Surrogate-model predictions

## cobalt aluminide (110)–rock salt-type hafnium nitride (001) interface
ML-predicted r2SCAN+rVV10 results
remark: this method has passed no lab check, and failed one on pairs that react
ideal work of separation: 3.1 J m⁻²

## TiRe(111) on Bi2Te2S(0001)
ML-predicted r2SCAN+rVV10 results
remark: this method failed a lab check: work of separation
ideal work of separation: 2.3 J m⁻²

## V6Si5(110) on hafnium dihydride (101)
ML-predicted r2SCAN+rVV10 results
ideal work of separation: 2.9 J m⁻²

## beryllium telluride (110) on silicon(111)
ML-predicted r2SCAN+rVV10 results
ideal work of separation: 1.2 J m⁻²

## tetrapalladium sulfide (110) on magnesium sulfide (100)
ML-predicted r2SCAN+rVV10 results
remark: this method failed a lab check: work of separation
ideal work of separation: 1.5 J m⁻²

## TiRe(100) on scandium trialuminide (100)
ML-predicted r2SCAN+rVV10 results
ideal work of separation: 4.5 J m⁻²

## YIr2(111) on TiIr3(111)
ML-predicted r2SCAN+rVV10 results
ideal work of separation: 4.5 J m⁻²

## Ca4Sb2O(001) on barium zirconate (100)
ML-predicted r2SCAN+rVV10 results
ideal work of separation: 0.9 J m⁻²